At the ML-r2SCAN level, BaCuGaF6 (C2, No. 5) shows a max. longitudinal piezo coefficient e of 0.32 C/m². At the ML-r²SCAN and PBEsol+U level, InCr3TiSe8 (R3m, No. 160) shows a max. longitudinal piezo coefficient e of 0.13 C/m². At the ML-r²SCAN+U and HSE06 level, Ca2V3O8 (P1, No. 1) shows a max. longitudinal piezo coefficient e of 1.18 C/m². According to ML-r2SCAN, Mg2SiS3 (Imm2) has a max. longitudinal piezo coefficient e of 0.38 C/m². At the ML-r²SCAN+U and HSE06 level, CaLaMnHfO6 (P1) shows a max. longitudinal piezo coefficient e of 0.58 C/m². At the ML-r²SCAN+rVV10 and r²SCAN level, ordered Y2Te1.5Se1.5 (R3m, No. 160) shows a max. longitudinal piezo coefficient e of 0.23 C/m². At the ML-r2SCAN level, CuZnAlSe3 (Cm, No. 8) shows a max. longitudinal piezo coefficient e of 0.10 C/m². According to ML-r²SCAN+rVV10 and r²SCAN, LiZn3InS5 (P1) has a max. longitudinal piezo coefficient e of 0.27 C/m². At the ML-r2SCAN level, Cu2BeAl2S5 (Cm, No. 8) shows a max. longitudinal piezo coefficient e of 0.17 C/m². According to ML-r2SCAN, Ba2Sn11O24 (P1) has a max. longitudinal piezo coefficient e of 0.34 C/m². According to ML-r2SCAN, Sr3B2N4 (P212121, No. 19) has a max. longitudinal piezo coefficient e of 0.16 C/m². At the ML-r2SCAN level, Ca2MgZn3Si4Ge2P12 (P21) shows a max. longitudinal piezo coefficient e of 0.44 C/m². According to ML-r2SCAN, Gd8Bi7MoO24 (Pca21) has a max. longitudinal piezo coefficient e of 0.95 C/m². According to ML-r2SCAN, CeYO2Te (I4mm, No. 107) has a max. longitudinal piezo coefficient e of 0.75 C/m². At the ML-r²SCAN+rVV10 and r²SCAN level, FrNaCdS2 (Imm2, No. 44) shows a max. longitudinal piezo coefficient e of 0.28 C/m². At the ML-r2SCAN level, BaIn2GeS6 (P1, No. 1) shows a max. longitudinal piezo coefficient e of 0.76 C/m².